Estimates for ideal, clean interfaces

iron platinum (001) [P4/mmm] on ScNiBi (110) [F-43m] | ML-estimated r2SCAN+rVV10 (remark: this method failed a lab check: work of separation) | work of separation 2.86 J/m²
Pt2Si3 (0001) [P63/mmc] on NdGa2 (0001) [P6/mmm] | ML-estimated r2SCAN+rVV10 | work of separation 3.05 J/m²
hafnium (10-11) [P63/mmc] on Ba3As2O8 (0001) [R-3m] | ML-estimated r2SCAN+rVV10 (remark: this method failed a lab check: work of separation) | work of separation 0.74 J/m²
tetrairon nitride (111) [Pm-3m] on Cu3Al (100) [Pmmn] | ML-estimated r2SCAN+rVV10 | work of separation 3.95 J/m²
Pm-3m NdZn(111) on R-3m Sb(0001) | ML-estimated r2SCAN+rVV10 | work of separation 1.84 J/m²
YMg (111) [Pm-3m] on Ta2Te3 (20-1) [C2/m] | ML-estimated r2SCAN+rVV10 | work of separation 1.5 J/m²
MgAu (100) [Pm-3m] on Ta2Se3 (10-1) [P21/m] | ML-estimated r2SCAN+rVV10 | work of separation 1.11 J/m²
LaGa2 (10-12) [P6/mmm] on magnesium (10-10) [P63/mmc] | ML-estimated r2SCAN+rVV10 | work of separation 1.54 J/m²
Pd2Ge (10-10) [P-62m] on cobalt (10-11) [P63/mmc] | ML-estimated r2SCAN+rVV10 | work of separation 3.43 J/m²
TlErS2 (0001) [R-3m] on aluminum arsenide (110) [F-43m] | ML-estimated r2SCAN+rVV10 | work of separation 0.18 J/m²
cadmium selenide (11-20) [P63mc] on Ba2OTe (001) [P4/nmm] | ML-estimated r2SCAN+rVV10 | work of separation 0.52 J/m²
P-43m Cu3NbSe4(100) on Cmc21 Ca3Ti2O7(100) | ML-estimated r2SCAN+rVV10 | work of separation 0.99 J/m²
Fd-3m YNi2(111) on P6222 TaGe2(0001) | ML-estimated r2SCAN+rVV10 | work of separation 3.34 J/m²
titanium disilicide (010) [Fddd] on sodium (100) [Im-3m] | ML-estimated r2SCAN+rVV10 | work of separation 1.21 J/m²
bismuth (0001) [R-3m] on LiGa (111) [Fd-3m] | ML-estimated r2SCAN+rVV10 | work of separation 0.56 J/m²
P4/mmm NbRu(110) on Fd-3m MgCu2(100) | ML-estimated r2SCAN+rVV10 | work of separation 3.36 J/m²